Learned estimates of DFT results for materials that may not exist:

We ran ML-DFT-r2SCAN on Hf$_{0.94}$Ca$_{0.06}$O$_{1.29}$N$_{0.43}$ glass (remark: a learned potential made the glass) and found that its static dielectric constant is 21.7. When amorphous 66.7SiO₂-23.5Y₂O₃-9.9MgO (mol%) is calculated with ML-DFT-r2SCAN (remark: a learned potential made the glass), the static dielectric constant is 9.5. We ran ML-DFT-r2SCAN on amorphous B63Si29K8 oxide (remark: a learned potential made the glass) and found that its static dielectric constant is 4.16. We ran ML-DFT-r2SCAN on amorphous Sn61Sb39 oxide (remark: a learned potential made the glass) and found that its static dielectric constant is 14.5.